# Learned estimates of DFT results for known or invented materials (not first-principles results)

ML-r2SCAN+rVV10 run on RbCeBiS4 (P21) finished: energy separation to the next valence band of the same spin = 0.031 eV